Estimated by a model fitted to DFT

crystal & functional & remark & work of separation [J m⁻²] \\
\hline
Cu$_{3}$Au(111)/Mo$_{2}$GaC(0001) interface & surrogate r²SCAN+rVV10 & - & 4.1 \\
TaB$_{2}$(10$\bar{1}$1)/tetragonal YSi$_{2}$(001) interface & surrogate r²SCAN+rVV10 & - & 2.5 \\
NiSb(0001)/Ti$_{4}$O$_{5}$(001) interface & surrogate r²SCAN+rVV10 & - & 2.4 \\
Bi$_{4}$Se$_{3}$(0001)/hexagonal BN(0001) interface & surrogate r²SCAN+rVV10 & this method failed a lab check: work of separation & 0.3 \\
Hf$_{2}$Si(101)/δ-NbN(100) interface & surrogate r²SCAN+rVV10 & - & 3.1 \\
Pnma PtGe(011) on P63/mmc Hf(10-11) & surrogate r²SCAN+rVV10 & - & 3.7 \\
Bi$_{2}$Se$_{3}$(0001)/LiOH(001) interface & surrogate r²SCAN+rVV10 & - & 0.2 \\
Im-3m Li(110) on F-43m GaAs(110) & surrogate r²SCAN+rVV10 & this method failed a lab check: work of separation & 1.6 \\